| Compound | Symmetry | Case | Theory | Remark | Result |
|---|---|---|---|---|---|
| AsVRu | P3m1 | (0001) surface | ML-r²SCAN | - | surface energy 1.58 J/m2 |
| orthorhombic TeSO$_{4}$ | Pmc2$_{1}$ | - | ML-r2SCAN+rVV10 | - | bulk modulus 34.0 GPa |
| cubic NaTmAu$_{2}$ | Fm$\bar{3}$m | - | ML-r²SCAN | 4f levels left out | predicted band gap 0.00 eV |
| orthorhombic Nb(O$_{2}$)F$_{5}$ | Imm2 | (0 1 0) surface | ML-r²SCAN | - | surface energy 0.06 J/m2 |
| monoclinic Ba$_{2}$RaZn$_{2}$Hg$_{4}$O$_{9}$ | P2$_{1}$ | (0 0 1) surface | ML-GGA-PBEsol | - | ionization potential 4.38 eV |
| rhombohedral CaCe$_{2}$Cr$_{3}$ | R$\bar{3}$m | - | ML-r²SCAN | - | shear modulus 21.8 GPa |
| LiGa(100)/SiO$_{2}$(101) (I$\bar{4}$2d) Schottky contact | - | - | ML-r2SCAN+rVV10 with HSE06 band edges | this method failed a lab check | electron barrier 2.28 eV |
| trigonal Mn$_{2}$ScO$_{6}$ | P$\bar{3}$1m | - | ML-r²SCAN | - | formation energy -2.32 eV/atom |